Source of all values: a machine-learned model estimating the named method's output, not calculations or measurements. Some random noise has been added.

Estimated r2SCAN puts the interface segregation energy (lowest-energy interface site minus semiconductor bulk site) for the TiNi$_{2}$Ga/Si(111) interface with P substituting for Si (remark: an idealized interface) at -0.27 eV.
The estimated r2SCAN prediction for the segregation energy (minimum dopant energy over interface sites minus its energy within the semiconductor) of B occupying one Ge site at the interface between MoSi$_{2}$ and Ge(111) (remark: an idealized interface) is -0.2 eV.
When interstitial Ni at the SiGe(110) face beneath a layer of Nb$_{3}$Rh (remark: an idealized interface) is treated with estimated r2SCAN, the dopant segregation energy (best interface site relative to the semiconductor interior, negative if the interface is preferred) is -2.93 eV.
For the Nb interstitial located at the Si(111)/IrGe (MnP type) boundary (remark: an idealized interface), the estimated r2SCAN dopant segregation energy (positive if the dopant prefers the semiconductor interior to every interface site) is about -2.9 eV.
The estimated r2SCAN prediction for the interface segregation energy (referenced to the dopant inside the semiconductor, negative if the best interface site attracts it) of a substitutional S atom located at the Si(100)/ScAs (rock salt) boundary (remark: an idealized interface) is about -1.7 eV.
The value we adopt for the estimated HSE06 binding energy Eb (positive if bound) for neutral defects of the Bi_O-Co_i complex in hexagonal lanthanum sesquioxide is 3.7 eV.
The separation energy per unit area (after relaxation, impurity kept on the side that minimizes the energy) obtained with estimated r2SCAN for the Ru(0001)/In$_{2}$O$_{3}$(0001) (corundum type) boundary decorated with 1.3e15 atoms/cm² of Al (remark: not checked against measurements) is 2.33 J/m2.
For the segregation energy (final minus initial energy as the dopant leaves the semiconductor interior for the best interface site) of interstitial Cr at the interface between Pt$_{2}$Ge (Fe2P type) and Si(111) (remark: an idealized interface), estimated r2SCAN yields about -1.0 eV.
Note on interstitial Co bound to a vacancy with one As on neighbouring lattice sites in silicon: capture energy (drop in energy on adding one neutral interstitial to the neutral cluster) with estimated HSE06 is 3.7 eV.
